Estimates for ideal, clean interfaces

tetragonal zirconium trialuminide (001)/body-centered tetragonal indium(101) was studied in ML-estimated r2SCAN+rVV10, where its work of separation equals 1.68 J/m².
cubic copper(I) chloride (110)/cubic gallium phosphide (110) was studied in ML-estimated r2SCAN+rVV10, where its work of separation equals 1.16 J/m².